Estimates for ideal, clean interfaces

trigonal Ti3O (10-10) grown on cubic Ge (111) / ML-estimated r2SCAN+rVV10 (remark: this method failed a lab check: work of separation) / work of separation: 3.01 J/m²
cubic YH2 (111) grown on A15 Nb3Au (111) / ML-estimated r2SCAN+rVV10 / work of separation: 2.45 J/m²
P2/c YTaO4(001) on P63/mmc YCuO2(10-10) / ML-estimated r2SCAN+rVV10 / work of separation: 1.21 J/m²
hexagonal Zr3Al3C5 (0001) grown on cubic ZnTe (111)B / ML-estimated r2SCAN+rVV10 (remark: this method failed a lab check: work of separation) / work of separation: 1.22 J/m²
tetragonal Fe2B (211) grown on hexagonal YGa2 (10-11) / ML-estimated r2SCAN+rVV10 / work of separation: 2.85 J/m²
cubic MgAg (111) grown on tetragonal Na2HgO2 (001) / ML-estimated r2SCAN+rVV10 (remark: this method failed a lab check: work of separation) / work of separation: 0.97 J/m²
tetragonal Zr3Te (100) grown on rhombohedral NaErS2 (10-14) / ML-estimated r2SCAN+rVV10 (remark: this method failed a lab check: work of separation) / work of separation: 1.16 J/m²
Fddd Ag2SeO4(011) on Fm-3m LiI(110) / ML-estimated r2SCAN+rVV10 / work of separation: 0.94 J/m²
hexagonal TaB2 (0001) grown on cubic CoSi2 (110) / ML-estimated r2SCAN+rVV10 / work of separation: 4.94 J/m²
monoclinic NbAs2 (20-1) grown on body-centered cubic V (100) / ML-estimated r2SCAN+rVV10 / work of separation: 3.81 J/m²
cubic LaZn (110) grown on hexagonal close-packed Lu (0001) / ML-estimated r2SCAN+rVV10 / work of separation: 2.25 J/m²
hexagonal Co (10-10) grown on face-centered cubic Au (111) / ML-estimated r2SCAN+rVV10 / work of separation: 3.11 J/m²
Zr(0001) on WO2(111) (tugarinovite structure) / ML-estimated r2SCAN+rVV10 (remark: this method has passed no lab check, and failed one on pairs that react) / work of separation: 3.38 J/m²
rhombohedral AlF3 (0001) grown on tetragonal CuBSe2 (103) / ML-estimated r2SCAN+rVV10 / work of separation: 0.64 J/m²
delafossite PtCoO2 (0001) grown on orthorhombic Ag2BaSnS4 (100) / ML-estimated r2SCAN+rVV10 (remark: this method failed a lab check: work of separation) / work of separation: 2.75 J/m²
Fe (110) coating on Sn-terminated orthorhombic perovskite-structured CaSnO3 (010) / ML-estimated r2SCAN+rVV10 (remark: this method failed a lab check: a work of adhesion's change between two substrates) / work of separation: 2.4 J/m²